formula	symmetry	theory	result
Ru₂MgSr₃O₉	P2₁/c, No. 14	ML-HSE06	electronic dielectric constant 5.3
Cd₃Tl₂Br₈	C2/m, No. 12	ML-HSE06	electronic dielectric constant 3.8
Lu₃LaO₆	C2, No. 5	ML-r2SCAN	electronic dielectric constant 3.9
HgMg₁₈Sr₈O₂₇	P-3, No. 147	ML-r2SCAN	ε∞ (r2SCAN) 3.4
rubidium hexafluorohafnate(IV)	P-3m1, No. 164	ML-r2SCAN	electronic dielectric constant 2.1
La2TbTi3Ga6O18	Pmn21	ML-HSE06	electronic dielectric constant 4.4
SrNiGe2O6	C2/c	ML-r2SCAN+U and HSE06	electronic dielectric constant 3.4
FrAsClF3	I-42m	ML-HSE06	electronic dielectric constant 2.4